Estimated by a model fitted to DFT

With ML-r2SCAN, we obtain for Mn_int in the 0 charge state in 4H-SiC a migration barrier of 2.38 eV.
Calculations on one Sn atom in place of a host Ga atom and Sc substituting for Ga on neighbouring sites in zinc-blende GaAs with ML-estimated HSE06 yield a Fermi-level-dependent binding energy at the valence band's top of 0 eV.
Calculations on the -3 state of the Re_La–V_La complex in hexagonal La2O3 with surrogate r2SCAN yield an energy barrier for diffusion (excluding formation) of 2.09 eV.
Calculations on W(i), q = 0 in Ga2O3 (C2/m) (β-phase) with ML-r2SCAN yield an energy barrier for diffusion (excluding formation) of 1.16 eV.
Calculations on interstitial Cr atoms carrying total charge +4 in ZrO2 (P21/c) (monoclinic) with ML-predicted HSE06 yield a migration barrier of 2.1 eV.
Calculations on S on As's site next to Te on As's site in zinc-blende BAs with estimated HSE06 yield an association energy for S_As(+1) + Te_As(+1) → S_As–Te_As(+2) of -0.44 eV.
Calculations on the Fe_Al substitutional defect as a nearest neighbour of substitutional C on the O site in α-Al2O3 with ML-estimated HSE06 (remark: shallow levels aren't counted) yield a +5/+3 thermodynamic level (from VBM) of 1.23 eV.
With estimated HSE06, we obtain for interstitial Mn beside Mg replacing a Hf atom in HfO2 (Pca21) (remark: shallow levels aren't counted) a E_C − ε(+3/+2) of 4.91 eV.
Calculations on migration of interstitial iodine in BN (P63/mmc) (hexagonal, charge +1) with estimated r2SCAN yield a migration enthalpy of 0.22 eV.
Calculations on the Mn interstitial with the Na_Hf substitutional defect as its nearest neighbour in HfZrO4 (Pc) (an ordered alloy) with ML-predicted HSE06 (remark: shallow levels aren't counted) yield an energy of the -3/-4 transition below the conduction band bottom of 0.48 eV.
Calculations on mobile interstitial F in the +1 charge state in InGaAs2 (P-4m2) (ordered zinc-blende) with estimated r2SCAN yield a migration energy of 0.95 eV.
Calculations on the As_Zn substitutional defect immediately neighbouring one Sn atom in place of a host Zn atom in wurtzite ZnO with estimated HSE06 yield a binding energy associated with As_Zn(+1) + Sn_Zn(+1) + e⁻ → As_Zn–Sn_Zn(+1) of 0.27 eV.